Machine-learning estimates, not calculations

- rutile (TiO2), C occupying one O site paired with substitutional Nb on the Ti site at nearest-neighbour distance: estimated HSE06 E_B (neutral) 0.86 eV